Estimated by a model fitted to DFT

With ML-predicted r2SCAN+rVV10, we obtain for CoSn2(101)/MoP(10-11) an ideal work of separation of 2.71 J/m2.

Calculations on Cs(110)/BaZrO3(110) with ML-predicted r2SCAN+rVV10 (remark: this method failed a lab check: work of separation) yield an ideal work of separation of 0.44 J/m2.

With ML-predicted r2SCAN+rVV10, we obtain for CoSi2(111)/Mg(10-10) an ideal work of separation of 2.05 J/m2.

With ML-predicted r2SCAN+rVV10, we obtain for TmIn3(110)/Zn(0001) an ideal work of separation of 1.58 J/m2.

With ML-predicted r2SCAN+rVV10, we obtain for Pd7Se4(010)/Cr3C2(001) an ideal work of separation of 3.28 J/m2.

Calculations on PdTe2(0001)/LaOCl(001) with ML-predicted r2SCAN+rVV10 (remark: this method failed a lab check: work of separation) yield an ideal work of separation of 0.22 J/m2.

With ML-predicted r2SCAN+rVV10, we obtain for LaS(100)/CuAl(001) an ideal work of separation of 1.78 J/m2.

With ML-predicted r2SCAN+rVV10, we obtain for ZnO(10-10)/AlSb(110) an ideal work of separation of 1 J/m2.

With ML-predicted r2SCAN+rVV10, we obtain for VN(100)/MgO(100) (remark: this method failed a lab check: work of separation) an ideal work of separation of 2.34 J/m2.

Calculations on Cu2CdGeTe4(001)/LiF(100) with ML-predicted r2SCAN+rVV10 yield an ideal work of separation of 0.23 J/m2.

With ML-predicted r2SCAN+rVV10, we obtain for Ca(100)/LiF(100) (remark: this method failed a lab check: work of separation) an ideal work of separation of 0.39 J/m2.

Calculations on Mo(100)/PbSe(111) with ML-predicted r2SCAN+rVV10 (remark: this method failed a lab check: work of separation) yield an ideal work of separation of 2.77 J/m2.

With ML-predicted r2SCAN+rVV10, we obtain for ScAl3(100)/ZnGa2O4(100) (remark: this method failed a lab check: work of separation) an ideal work of separation of 2.92 J/m2.

Calculations on TaN(11-20) [P-62m]/MgSe2(100) with ML-predicted r2SCAN+rVV10 (remark: this method failed a lab check: work of separation) yield an ideal work of separation of 0.89 J/m2.

With ML-predicted r2SCAN+rVV10, we obtain for YB12(110)/Ca2Nb2O7(110) (remark: this method failed a lab check: work of separation) an ideal work of separation of 1.43 J/m2.

Calculations on TiRu(100)/ZrIr3(111) with ML-predicted r2SCAN+rVV10 yield an ideal work of separation of 5 J/m2.

Calculations on TaP(001)/PrPt2(111) with ML-predicted r2SCAN+rVV10 yield an ideal work of separation of 3.9 J/m2.

Calculations on Ca4Bi2O(001)/KCl(100) with ML-predicted r2SCAN+rVV10 yield an ideal work of separation of 0.29 J/m2.

Calculations on the N-terminated tungsten carbide-type TaN(0001)–Ir(111) interface with ML-predicted r2SCAN+rVV10 (remark: this method has passed no lab check, and failed one on pairs that react) yield an ideal work of separation of 2.52 J/m2.

Calculations on Ba2CaWO6(110)/SnF3(100) with ML-predicted r2SCAN+rVV10 yield an ideal work of separation of 1.47 J/m2.

Calculations on the B-terminated TaB2(0001)–Nb(110) interface with ML-predicted r2SCAN+rVV10 (remark: this method has passed no lab check, and failed one on pairs that react) yield an ideal work of separation of 5.81 J/m2.

Calculations on ZrRh3(100)/PaAs2(001) with ML-predicted r2SCAN+rVV10 yield an ideal work of separation of 4.48 J/m2.

Calculations on TiRe(110)/NbRu(101) with ML-predicted r2SCAN+rVV10 yield an ideal work of separation of 6.4 J/m2.

With ML-predicted r2SCAN+rVV10, we obtain for Pd2Si(10-10)/CuBS2(110) (remark: this method failed a lab check: work of separation) an ideal work of separation of 1.06 J/m2.

With ML-predicted r2SCAN+rVV10, we obtain for Hf(0001)/cubic CdS(111)A (remark: this method failed a lab check: work of separation) an ideal work of separation of 2.86 J/m2.

Calculations on Zr(0001) on HfO2(210) (polar orthorhombic hafnia structure) with ML-predicted r2SCAN+rVV10 (remark: this method failed a lab check: a work of adhesion's change between two substrates) yield an ideal work of separation of 2.14 J/m2.

Calculations on P-62m TaN(11-20) on Pm-3m VRh3(110) with ML-predicted r2SCAN+rVV10 yield an ideal work of separation of 3.36 J/m2.

Calculations on Tm(10-10)/ZrSi2(010) with ML-predicted r2SCAN+rVV10 yield an ideal work of separation of 3.6 J/m2.

With ML-predicted r2SCAN+rVV10, we obtain for Rb2PtCl6(110)/SnO2(110) an ideal work of separation of 0.37 J/m2.

Calculations on CoPt(100)/TaNi2(112) with ML-predicted r2SCAN+rVV10 yield an ideal work of separation of 5.11 J/m2.

With ML-predicted r2SCAN+rVV10, we obtain for TiB2(0001)/V2AlC(0001) an ideal work of separation of 8.6 J/m2.

With ML-predicted r2SCAN+rVV10, we obtain for Fm-3m PtIn2(111) on Fm-3m Ir(110) an ideal work of separation of 3.53 J/m2.